At the ML-r²SCAN level, La2MgNi4Sn3 (space group P-4m2, #115) shows an ω_p of 3.54 eV.
According to ML-r²SCAN, YFe2O4P (space group P4/mmm) has an ω_p of 1.75 eV.
At the ML-r²SCAN level, Hf4GaFe3Ge6Ir8 (space group P-4m2) shows an ω_p of 2.08 eV.
According to ML-r²SCAN, Mg4Al3 (space group P6/mmm) has an ω_p of 7.71 eV.